Estimates, from a fitted model

compound | ML-estimated static permittivity
Sr<sub>2</sub>NdVO<sub>6</sub> (strontium neodymium vanadium oxide) | 18.1
Ba<sub>1.6</sub>Sr<sub>0.4</sub>InNbMo<sub>0.02</sub>O<sub>6.06</sub> | 32.2
NF<sub>3</sub> [P2<sub>1</sub>/c, monoclinic] | 2.94
Cs<sub>3</sub>La<sub>2</sub>Br<sub>9</sub> (cesium lanthanum bromide) | 8.0
NaIrBr<sub>4</sub> (sodium iridium bromide) | 5.7
Ba<sub>4</sub>Dy<sub>3</sub>O<sub>10</sub>Pr | 23.1
Cs5Ni2Br9 | 5.5
ZrBa<sub>3</sub>Ge<sub>2</sub>O<sub>9</sub> | 17.6
Mn<sub>4</sub>GdIn<sub>3</sub>O<sub>10</sub> (manganese gadolinium indium oxide) | 18.0
Sr5Ca15CoGe2O25 | 12.6
CsInGeO4 | 7.9
Na0.9Ag1.1MoO4 | 8.3
CdFe7O12 | 19.4
GaGdTeSe<sub>6</sub> | 16.2
CoSMoO6 | 8.6
Pb<sub>2</sub>Se<sub>3</sub> (lead selenide) | 63
CaBa<sub>2</sub>Ge<sub>2</sub>O<sub>7</sub> | 10.3
Sr<sub>2</sub>Al<sub>4</sub>RuSe<sub>10</sub> (strontium aluminum ruthenium selenide) | 12.0
Ti<sub>2</sub>K<sub>6</sub>Se<sub>6</sub>O | 7.8
BeLiNbO4 | 12.8
Sn<sub>2</sub>Tb<sub>2</sub>As<sub>4</sub>S<sub>6</sub>O<sub>23</sub> | 10.4
CdGeAs<sub>2</sub>P<sub>4</sub> | 16.2
Ba<sub>2</sub>LaTaO<sub>6</sub> (barium lanthanum tantalum oxide) | 39.7
Sr<sub>4</sub>SbRhO<sub>8</sub> | 12.7